According to ML-HSE06 + spin-orbit coupling, an InAsP (P fraction 0.0625)/InGaAs (In fraction 0.8125) heterostructure, coherently strained to (001)-oriented Hg₀.₆₂₅Zn₀.₃₇₅Te (remark: this method failed a lab check) has an electron barrier from the first layer into the second of -0.03 eV.